Source of all values: a machine-learned model estimating the named method's output, not calculations or measurements. Some random noise has been added.

Method: ML-HSE06; property: binding energy (separated minus paired, all defects neutral); structure: the Se_As substitutional defect directly beside one Sc atom in place of a host Ga atom in InGaAs2; value: 0.86 eV.
In this work, the pair binding strength (energy by which the neutral pair lies below its separate neutral constituents) for the nearest-neighbour pair of the Ni_Si substitutional defect and the P_O substitutional defect in ZrSiO4 at the ML-HSE06 level is 3.8 eV.
For a pair of adjacent defects in LaAlO3 (R-3c) comprising a single P atom replacing O and the Hf_i defect, the binding energy (energy released when two neutral defects form a neutral pair) at the ML-HSE06 level of theory is 5.1 eV.
Estimated binding energy (energy released when two neutral defects form a neutral pair) for a pair of adjacent defects in zinc-blende ZnS comprising a single Zn interstitial and substitutional Pd on the Zn site (ML-HSE06): 3.2 eV.
The ML-HSE06 data give the complex binding energy (sum of the two neutral formation energies minus that of the neutral pair) for a single Fe atom replacing Mo in the first coordination shell of Zr at an interstitial site in MoS2 (P63/mmc) as 1.5 eV.
Within the ML-HSE06 approximation, the neutral complex binding energy for the O adatom and the Au-on-Te substitution side by side in monolayer MoTe2 takes the value about 1.19 eV.
Result for substitutional Pt on the Al site next to substitutional Cl on the N site in AlN (P63mc), ML-HSE06 level, pair binding energy (energy of the isolated neutral defects minus that of the neutral pair): about 2.92 eV.
